Estimated by a model fitted to DFT

BaAg$_5$ (0001)/Li (100) stack / surrogate r2SCAN+rVV10 / work of separation W$_{sep}$: 1.59 J m⁻²
InSb (111)A/B$_6$O (0001) stack / surrogate r2SCAN+rVV10 / work of separation W$_{sep}$: 1.94 J m⁻²
Ir$_2$Si (100)/LaCuO$_2$ (01-12) stack / surrogate r2SCAN+rVV10 (remark: this method failed a lab check: work of separation) / work of separation W$_{sep}$: 1.79 J m⁻²
Zr$_3$AlN (021)/hexagonal NbN (10-10) stack / surrogate r2SCAN+rVV10 / work of separation W$_{sep}$: 3.83 J m⁻²
MgAu (111)/Ru (10-10) stack / surrogate r2SCAN+rVV10 / work of separation W$_{sep}$: 3.16 J m⁻²